Q: What does ML-r²SCAN+rVV10 with HSE06 band edges give for Na2O (110) covered by Pt (111)?
A: The electron barrier is 1.41 eV.

Task: estimate the ML-r²SCAN result for In4AuCu3Ba2 (No. 115).
Answer: plasma frequency 4.47 eV